All values below are estimates from a machine-learned model of what the named method would give, not calculations or measurements. Some random noise has been added.

With exchange and correlation described by estimated r2SCAN, the energy of segregation (dopant at the optimal interface site minus dopant in the semiconductor) for the V3Pt/Si(111) heterointerface hosting the P_Si substitutional defect (remark: an idealized interface) is about -0.6 eV.
Turning to an interstitial Ru atom and one Ba atom in place of a host Ga atom side by side in GaN (P63mc), the estimated HSE06 neutral-state binding energy amounts to 3.1 eV.
With the estimated HSE06 functional, the neutral binding energy (referenced to the two isolated neutral defects, positive if pairing is favoured) for the Zr-on-N substitution immediately neighbouring a single Nb interstitial in Si2N2O works out to about 3.5 eV.
We report the estimated HSE06 defect-pair binding energy (all species neutral, positive for attraction) for a single H interstitial paired with one Au atom in place of a host B atom at nearest-neighbour distance in cubic BN as about 3.7 eV.
The estimated HSE06 value of the neutral-pair binding energy for the nearest-neighbour pair of a single Bi atom replacing Ge and a single Zr atom replacing Ge in Ge is 1.8 eV.
